Estimates, from a fitted model

For each compound: ML-estimated static dielectric constant; ML-estimated highest phonon frequency [cm⁻¹]; ML-estimated thermal conductivity [W/(m K)]
Al0.99Cr0.01HO2, 8.4, 2082, 10.6
vanadium dioxyfluoride (VO2F), 23.3, 1007, 3.11
zinc metagermanate (ZnGeO3), 13.2, 715, 7.2
As2BaH4O4, 7.5, 2076, 1.43
Cd4V6O19, 14.6, 913, 3.14
AlLaS2 (space group Amm2), 20.1, 393, 6.7
CaCl5Cs3, 6.3, 226, 0.79
NaSb0.43Nb0.57O3, 21.8, 828, 2.63